# Values estimated by a neural network for known or invented materials (not calculations)

| Formula | Symmetry | Case | Functional | Remark | Result |
|---|---|---|---|---|---|
| amorphous Al63Ti28Sr9 oxide | - | - | ML-r²SCAN with HSE06's shift | a learned potential made the glass; this method failed a lab check | predicted Tauc gap 4.45 eV |
| MgAl$_{2}$O$_{4}$(001) (spinel structure)/Pb(001) interface | - | - | ML-r²SCAN+rVV10 with HSE06 band edges | - | electron barrier 3.19 eV |
| Tm2Zr12Bi4O33 | I4/mmm | - | ML-r²SCAN+U+rVV10 | 4f levels left out | predicted band gap 2.63 eV |
| 2L-BaSb$_{2}$Cl$_{12}$ | - | - | ML-r²SCAN+rVV10 | this method failed a lab check | work of separation 0.214 J/m² |
| BaLaInSiO6 | F-43m | - | ML-hybrid DFT (HSE06) | without LO-TO splitting | highest zone-center phonon frequency 809 cm⁻¹ |
| Pb$_{2}$ZrTiO$_{6}$(110) [perovskite (100)] covered by ScAl$_{3}$(100) | - | - | ML-r²SCAN+rVV10 | this method failed a lab check | work of separation 2.02 J/m² |
| FeCoCu$_{4}$Ni$_{18}$ | #44 | - | ML-DFT (r2SCAN) | - | mean linear thermal expansion at 300 K 11.2 ppm/K |
| Ag2PbF6 | P-1 | - | ML-DFT (r2SCAN) | - | predicted band gap 0.38 eV |
| BeTe(110)/CuInS$_{2}$(101) heterojunction | - | - | ML-r²SCAN+rVV10 with HSE06 band edges | - | valence offset (film less substrate) 0.23 eV |
| amorphous Ti68Al32 | - | - | ML-DFT (r2SCAN) | a learned potential made the glass | density 4.06 g/cm³ |
| ScF$_{3}$ | #221 | point defect Rh$_{\mathrm{Sc}}$, in the growth environment that most promotes this defect | ML-r²SCAN with HSE06 band edges | further charges may be stable | formation energy with Fermi level in mid gap 0.25 eV |
| Ag2ZnGeS4 | I-4 | Al_Ge | ML-r²SCAN with HSE06 band edges | further charges may be stable | transition level above valence band (0/-1) 0.15 eV |
| amorphous Ta$_{2}$O$_{5}$–La$_{2}$O$_{3}$–B$_{2}$O$_{3}$ (56 mol% Ta$_{2}$O$_{5}$, 29 mol% La$_{2}$O$_{3}$, 15 mol% B$_{2}$O$_{3}$) | - | - | ML-DFT (r2SCAN) | a learned potential made the glass | static dielectric constant 18.0 |
| Ti$_{4}$AuGaN$_{2}$ | #187 | - | ML-DFT (r2SCAN) | - | formation energy -1.26 eV per atom |
| (100) Ca$_{2}$Pd$_{3}$O$_{8}$ surface | #12 | - | ML-DFT (r2SCAN) | - | adsorption energy of Cl by r2SCAN -0.10 eV |
| (010) Bi$_{4}$O$_{3}$N$_{2}$ surface | #63 | - | ML-DFT (r2SCAN) | - | ionization potential 4.50 eV |
| hexagonal La(0001)/AgAlTe$_{2}$(103) Schottky contact, coincidence cell 4 | - | - | ML-r²SCAN+rVV10 with HSE06 band edges | this method failed a lab check | electron barrier 0.75 eV |
| Fe$_{3}$TiSn$_{2}$(PO$_{4}$)$_{6}$ | #146 | neutral point defect v$_{\mathrm{P}}$, phosphorus-rich environment | ML-DFT (r2SCAN) | - | formation energy 9.91 eV |
| SrO-terminated SrTiO$_{3}$(001) (cubic perovskite structure)/CuAu(101) interface | - | - | ML-r²SCAN+rVV10 with HSE06 band edges | - | electron barrier 1.51 eV |
| Rh | #191 | dilute Mo impurity | ML-DFT (r2SCAN) | - | heat of solution from its element -1.00 eV |
| Ba$_{4}$PtS$_{3}$ | #221 | diffusion of interstitial Pt, ion charge: 1, path: the easiest | ML-HSE06 on a learned potential's paths | - | migration barrier 0.65 eV |
| SrHfO$_{3}$/KTaO$_{3}$ heterostructure on a (001) SrTiO$_{3}$ substrate | - | - | an ML model of a dielectric-dependent hybrid+SOC | this method failed a lab check | electron barrier from the first layer into the second -2.43 eV |
| C15H17N3O2Te | P-1 | - | ML-r²SCAN+rVV10 | - | predicted band gap 2.26 eV |
| Si(111) with a CuGa$_{2}$ overlayer, with Sc segregated at the interface | - | - | ML-r²SCAN with HSE06 band edges | this method failed a lab check | electron barrier 0.42 eV |